Estimated by a model fitted to DFT

Q: What does estimated HSE06 give for a complex of C at a Se site and Mg in place of one W atom in 2H-WSe2 in P63/mmc?
A: The binding energy of the pair in charge state -2 is 0.39 eV.

Task: estimate the ML-predicted HSE06 result for C on Hf's site next to Cu on Hf's site in HfZrO4 in Pc (an ordered alloy) (remark: shallow levels aren't counted).
Answer: transition level for +2/+1 relative to the VBM 0.8 eV

Q: What does ML-estimated HSE06 give for a complex of substitutional magnesium on the germanium sublattice and nitrogen substituting for oxygen in α-quartz GeO2?
A: The energy lowering upon pairing, Mg_Ge(-2) + N_O(-1) → Mg_Ge–N_O(-3) is -1.98 eV.

Q: What does ML-predicted HSE06 give for substitutional Ti on the Zn site paired with substitutional Mg on the Zn site at nearest-neighbour distance in wurtzite ZnO?
A: The defect-pair binding energy for Mg_Zn(0) + Ti_Zn(+2) → Mg_Zn–Ti_Zn(+2) is 0.03 eV.

Task: estimate the ML-estimated HSE06 result for Fe in place of one Al atom paired with Ge at an Al site in rhombohedral LaAlO3 (remark: shallow levels aren't counted).
Answer: thermodynamic 0/-1 level above the valence band 5.1 eV

Q: What does surrogate r2SCAN give for interstitially diffusing Co, q = +1 in rutile SnO2?
A: The migration barrier is 0.43 eV.

Q: What does ML-HSE06 give for the nearest-neighbour configuration of the C interstitial and the Al-on-Hf substitution in zircon-type HfSiO4?
A: The binding energy (attraction positive) for Al_Hf(-1) + C_i(+4) → Al_Hf–C_i(+3) is 3.46 eV.

Q: What does ML-HSE06 give for the F_O-Cr_i pair in polar orthorhombic HfO2 (remark: shallow levels aren't counted)?
A: The E_C − ε(-1/-2) is 0.61 eV.